Rough figures, taken from calculations and perturbed at random

approximate r2SCAN run on bulk 2H-WSe2, mobile interstitial La carrying total charge +3 (remark: r2SCAN's barrier changed by -0.38 eV from the smaller supercell to the larger, so it may not be converged in the cell's size) finished: migration barrier (within the (0 0 1) plane) = 1.44 eV
approximate HSE06 run on β-Si3N4, B in place of one Si atom beside an Al atom occupying a Si site finished: neutral binding energy = 1.19 eV
approximate HSE06 run on diamond cubic Si, nearest-neighbor pair of a Fe atom at an interstitial site and In in place of one Si atom finished: binding energy for In_Si(-1) + Fe_i(+1) → In_Si–Fe_i(0) = 0.43 eV
approximate r2SCAN run on ZrSiO4, interstitial Mn atom in the +3 charge state, zircon-type, unpaired electrons: 4 finished: kinetic barrier to long-range diffusion (along [0 0 1]) = 1.12 eV
approximate HSE06 run on cubic In2O3, nearest-neighbor pair of the In vacancy and Sn in place of one In atom (remark: the host may rearrange around Sn_In–v_In(+2); the host may rearrange around Sn_In–v_In(+1)) finished: (+2/+1) level measured from the valence band maximum = 0.81 eV
approximate r2SCAN run on Al2O3, +1 state of F substituting O and migrating via a O vacancy, corundum (remark: At the highest saddle the closed shell isn't the lowest electronic state) finished: long-range migration barrier (in all three dimensions) = 4.43 eV
approximate r2SCAN run on germanium, interstitially diffusing Zr with charge +2, unpaired electrons: 2 finished: migration barrier (in all three dimensions) = 2.04 eV
approximate HSE06 run on ZnTe (F-43m), interstitial As diffusion, zinc-blende, charge +1 finished: hopping barrier for long-range diffusion (in all three dimensions) = 0.2 eV
approximate HSE06 run on HfZrO4 (Pc), Sc_Hf substitutional defect adjacent to C occupying one O site, an ordered alloy (remark: the host may rearrange around C_O–Sc_Hf(+5); C_O–Sc_Hf(+5) may not be converged; the host may rearrange around C_O(+6); C_O(+6) may not be converged; the host may rearrange around Sc_Hf(+1)) finished: binding energy evaluated at the host's own trapped hole's level = 0.61 eV
approximate HSE06 run on zinc-blende GaAs, substitutional Mg on the Ga site directly beside substitutional Te on the As site finished: defect-pair binding energy for Mg_Ga(-1) + Te_As(+1) → Mg_Ga–Te_As(0) = 0.56 eV
approximate HSE06 run on InGaZnO4 (P2/m), Ga on Zn's site next to Mg on Zn's site, an ordered alloy finished: binding energy with pair and constituents neutral = 0.13 eV
approximate HSE06 run on SiC, interstitial Pt atoms carrying total charge +2, 3C finished: migration energy (in all three dimensions) = 2.11 eV